These calculated values have been blurred a little, so none is exact

compound  symmetry  case  theory  result
HfO2  Pca21  Mg on Hf's site next to Sr on Hf's site  approximate HSE06  complex binding energy (Fermi level in the middle of the gap, positive if bound) -0.46 eV
wurtzite GaN  -  H–Sn defect pair (Hᵢ–Sn_Ga)  approximate HSE06  complex binding energy (neutral defects, positive if bound) 1.05 eV